Machine-learning estimates, not calculations

{"formula": "wurtzite ZnO", "sg": "P63mc", "case": "Re on Zn's site next to interstitial Li", "xc": "ML-estimated HSE06", "E_b (> 0 is attractive) for Re_{Zn}²⁺ + Li_{i}⁺ -> (Re_{Zn}-Li_{i})³⁺ [eV]": -0.98}
{"formula": "monoclinic hafnium oxide", "case": "defect pair of substitutional La on the Hf site and an O interstitial", "xc": "ML-predicted HSE06", "E_b (> 0 is attractive) for La_{Hf}⁻ + O_{i}²⁺ -> (La_{Hf}-O_{i})⁺ [eV]": 1.25}
{"formula": "corundum (alumina)", "case": "defect pair of substitutional Zr on the Al site and N at an interstitial site", "xc": "ML-HSE06", "E_b (> 0 is attractive) for Zr_{Al}⁰ + N_{i}⁻ -> (Zr_{Al}-N_{i})⁻ [eV]": 0.96}
{"formula": "GaP (gallium phosphide)", "case": "migration of the Mo interstitial, +1 charge state", "xc": "surrogate r2SCAN", "migration barrier [eV]": 1.21}
{"formula": "BeO (beryllium oxide)", "sg": "P63mc", "case": "migration of the Au interstitial, wurtzite, -1 charge state", "xc": "surrogate HSE06", "migration barrier [eV]": 1.05}
{"formula": "HfZrO4 (HZO)", "sg": "Pc", "case": "defect pair of substitutional Sb on the Zr site and F at an interstitial site, atomically ordered alloy", "xc": "ML-predicted HSE06", "E_b (> 0 is attractive) for Sb_{Zr}⁻ + F_{i}⁻ -> (Sb_{Zr}-F_{i})²⁻ [eV]": 0.29}
{"formula": "alpha-quartz silica", "case": "defect pair of substitutional Ge on the Si site and substitutional Lu on the Si site", "xc": "ML-HSE06", "E_b (> 0 is attractive) for Ge_{Si}⁰ + Lu_{Si}⁺ -> (Ge_{Si}-Lu_{Si})⁺ [eV]": 0.23}
{"formula": "bixbyite In2O3", "sg": "Ia-3", "case": "C on In's site next to S on O's site", "xc": "estimated HSE06", "E_b (> 0 is attractive) for C_{In}⁺ + S_{O}²⁺ -> (C_{In}-S_{O})³⁺ [eV]": 1.5}